Every entry in this file is a machine-learned estimate of what the listed functional would return, not a calculated or measured result. Some random noise has been added.

We report the ML-r²SCAN+rVV10 work of separation (relaxed separated slabs minus the joined interface, per unit area, with the impurity on its preferred side) for a layer of barium(110) on a substrate of magnesium oxide (001) (rock salt type) with F at 9.5 atoms per nm² sandwiched between them (remark: this method failed a lab check: a work of adhesion's change between two substrates) as 0.4 J/m2.
Q: What is the ML-r2SCAN interfacial segregation energy for substitutional In on the Si site at the interface of silicon(001) with an overlayer of TaRh3 (remark: an idealized interface)? A: about -1.63 eV.
This section concerns an interface holding C at a coverage of 0.78 ML between ruthenium aluminide (110) and yttrium fluoride (111) (β-YF3 type) (remark: this method failed a lab check: a work of adhesion's change between two substrates), whose separation energy per unit area (after relaxation, impurity kept on the side that minimizes the energy) in ML-r²SCAN+rVV10 is 0.2 J/m2.
The ML-HSE06 number for the binding energy (positive if they attract) (between neutral defects) of Ag on Si's site next to C on O's site in α-quartz SiO2 (P3221) is 2.7 eV.
In the case of a B–W defect pair (B_In–Wᵢ) in cubic In₂O₃, the pair binding energy (positive means attraction) for neutral pair from neutral constituents from ML-HSE06 is about 2.8 eV.
With exchange and correlation described by ML-r2SCAN, the segregation energy (dopant energy at the best interface site minus that inside the semiconductor) for P substituting for Si at the junction of vanadium dihydride and silicon(001) (remark: an idealized interface) is -1.3 eV.
Question: For a vacancy with two Ga and one As on neighbouring lattice sites in diamond cubic Si, what is the total binding energy (energy released on assembling the neutral cluster from isolated neutral defects) in ML-HSE06? Answer: 4.28 eV.
At the ML-r²SCAN+rVV10 level, the relaxed work of separation (cost per unit area of detaching the film, with the impurity on the more favourable face) for the barium(110)/vanadium carbide (110) (rock salt type) boundary decorated with 5.5e14 atoms/cm² of F (remark: this method has passed no lab check, and failed one on pairs that react) is about 2.24 J/m2.
The ML-HSE06 E_b (neutral pair from neutral constituents, > 0 is attractive) for a pair made of bismuth substituting for arsenic and tungsten substituting for gallium (BiAs–WGa) in zincblende GaAs is 0.47 eV.
In the case of a single N3SeV defect in diamond cubic Si (remark: all defects neutral), the cumulative binding energy from ML-HSE06 is 10.9 eV.
Entry for As(C)-Mo(i) in 4H-SiC (P63mc, hexagonal): ML-HSE06 binding energy of the complex (energy released on pairing) for neutral pair from neutral constituents = about 0.67 eV.
According to ML-r²SCAN+rVV10, the relaxed work of separation (cost per unit area of detaching the film, with the impurity on the more favourable face) for gold(111) in contact with ruthenium dioxide (101) (rutile type) across an interface containing B at a coverage of 0.85 ML (remark: this method has passed no lab check, and failed one on pairs that react) equals 1.9 J/m2.
Based on ML-HSE06, the complex binding energy (isolated defects minus complex) for neutral pair from neutral constituents for a vacancy of Te next to interstitial Zr in zinc-blende CdTe (F-43m) is estimated at 1.3 eV.
